Estimates for ideal, clean interfaces

We ran estimated r2SCAN+rVV10 on Cmcm BaPdS2(110) on Fm-3m SnTe(110) and found that its W$_{sep}$ is 0.54 J m⁻².
We ran estimated r2SCAN+rVV10 on YH$_{2}$(110) [Fm$\bar{3}$m] on a HfMo$_{2}$(110) [Fd$\bar{3}$m] substrate and found that its W$_{sep}$ is 2.86 J m⁻².
When ZrAl$_{3}$(001) [I4/mmm] on a ScF$_{3}$(100) [Pm$\bar{3}$m] substrate is calculated with estimated r2SCAN+rVV10 (remark: this method failed a lab check: work of separation), the W$_{sep}$ is 0.78 J m⁻².
We ran estimated r2SCAN+rVV10 on Pm-3m ScPd3(100) on P21/c SrNb2O6(011) (remark: this method failed a lab check: work of separation) and found that its W$_{sep}$ is 1.02 J m⁻².
We ran estimated r2SCAN+rVV10 on LiBr(100) [Fm$\bar{3}$m] on a NaCl(100) [Fm$\bar{3}$m] substrate and found that its W$_{sep}$ is 0.47 J m⁻².
When La(001)/Ti$_{2}$N(111) is calculated with estimated r2SCAN+rVV10 (remark: this method has passed no lab check, and failed one on pairs that react), the W$_{sep}$ is 2.05 J m⁻².
We ran estimated r2SCAN+rVV10 on TaS$_{3}$(10$\bar{2}$) [P2$_{1}$/m] on a Nb$_{2}$Se$_{3}$(10$\bar{1}$) [P2$_{1}$/m] substrate and found that its W$_{sep}$ is 0.36 J m⁻².
We ran estimated r2SCAN+rVV10 on Cu$_{2}$SnTe$_{3}$(010) [Imm2] on a CoPt(100) [P4/mmm] substrate and found that its W$_{sep}$ is 2.17 J m⁻².
We ran estimated r2SCAN+rVV10 on YGe$_{3}$(010) [Cmcm] on an ErMg(110) [Pm$\bar{3}$m] substrate and found that its W$_{sep}$ is 2.9 J m⁻².
When HfSe$_{2}$(0001) [P$\bar{3}$m1] on a Ca$_{3}$SiO(110) [Pnma] substrate is calculated with estimated r2SCAN+rVV10, the W$_{sep}$ is 0.9 J m⁻².
We ran estimated r2SCAN+rVV10 on BN(100) [F$\bar{4}$3m] on a CsCl(100) [Pm$\bar{3}$m] substrate and found that its W$_{sep}$ is 0.41 J m⁻².
When P63/mmc NbSe2(0001) on Pm-3m MgPd(110) is calculated with estimated r2SCAN+rVV10, the W$_{sep}$ is 1.57 J m⁻².
When Y$_{2}$C(0001) [R$\bar{3}$m] on a TbMg(110) [Pm$\bar{3}$m] substrate is calculated with estimated r2SCAN+rVV10, the W$_{sep}$ is 1.64 J m⁻².
When La(0001) [P6$_{3}$/mmc] on a La$_{2}$SiO$_{5}$(10$\bar{1}$) [P2$_{1}$/c] substrate is calculated with estimated r2SCAN+rVV10 (remark: this method failed a lab check: work of separation), the W$_{sep}$ is 1.14 J m⁻².
When PdSe$_{2}$(001) [Pbca] on a MgO(100) [Fm$\bar{3}$m] substrate is calculated with estimated r2SCAN+rVV10, the W$_{sep}$ is 0.57 J m⁻².
When HoHg(111) [Pm$\bar{3}$m] on a CaMg$_{2}$As$_{2}$(10$\bar{1}$1) [P$\bar{3}$m1] substrate is calculated with estimated r2SCAN+rVV10 (remark: this method failed a lab check: work of separation), the W$_{sep}$ is 1.38 J m⁻².